Surrogate-model predictions

Within ML-predicted HSE06, S substituting for O next to interstitial Fe in α-quartz SiO2 (P3221) (remark: shallow levels aren't counted) is found to have a location of ε(+2/+1) above the valence band edge of 1.7 eV.
Within surrogate HSE06, a complex of a Se atom occupying an O site and a F interstitial in HfZrO4 (Pc) (an ordered alloy) (remark: shallow levels aren't counted) is found to have a E(+1/-1) − E_VBM of 2.25 eV.